Machine-learning estimates, not calculations

1. 4H-SiC, interstitial Ta atoms, q = +1: ML-r2SCAN activation energy for migration 2.4 eV